Values estimated by a neural network for real and hypothetical materials

[ML-r²SCAN with HSE06's shift] a-In₂O₃-WO₃-SnO₂-Ga₂O₃ (molar ratio 24.7:38.7:28:8.7) (remark: a learned potential made the glass; this method failed a lab check): estimated Tauc optical gap = 3.66 eV
[ML-r²SCAN with HSE06's shift] a-Ta₂O₅-In₂O₃-SiO₂ (molar ratio 57.9:17.5:24.6) (remark: a learned potential made the glass; this method failed a lab check): estimated Tauc optical gap = 4.71 eV
[ML-r²SCAN with HSE06's shift] a-Se₆₉Sn₁₇Ge₁₄ (remark: a learned potential made the glass; this method failed a lab check): estimated Tauc optical gap = 1.26 eV
[ML-r²SCAN with HSE06's shift] a-Si₀.₅₆La₀.₂₅Al₀.₁₉O₀.₇₁N₀.₇₁ (remark: a learned potential made the glass; this method failed a lab check): estimated Tauc optical gap = 4.46 eV